Estimated by a model fitted to DFT

cubic trivanadium silicide (110) deposited on orthorhombic Ru5Si3 (110)
functional: ML-r2SCAN+rVV10
ideal work of separation: 5.6 J/m2